Machine-learning estimates, not calculations

[ML-predicted r2SCAN+rVV10] potassium (110)/rock salt-type hafnium carbide (110) (remark: this method has passed no lab check, and failed one on pairs that react): work of separation = 1.17 J/m²
[ML-predicted r2SCAN+rVV10] Pm-3m NdHg(111) on P-3m1 Ta2C(01-11): work of separation = 2.38 J/m²
[ML-predicted r2SCAN+rVV10] film of platinum monogermanide (001) on palladium tetrafluoride (110) (remark: this method failed a lab check: work of separation): work of separation = 2.79 J/m²
[ML-predicted r2SCAN+rVV10] gold (001)/CuAl2-type ditantalum silicide (101) (remark: this method has passed no lab check, and failed one on pairs that react): work of separation = 3.27 J/m²
[ML-predicted r2SCAN+rVV10] film of Ti₃AlC (100) on titanium monoxide (20-1): work of separation = 4.32 J/m²
[ML-predicted r2SCAN+rVV10] film of iron (100) on FeAl₆ (001): work of separation = 4.14 J/m²
[ML-predicted r2SCAN+rVV10] potassium (110)/WC-terminated ζ-Fe2N-type ditungsten carbide (110) (remark: this method has passed no lab check, and failed one on pairs that react): work of separation = 1.28 J/m²
[ML-predicted r2SCAN+rVV10] film of VIr₃ (111) on TaIr₃ (111): work of separation = 6.47 J/m²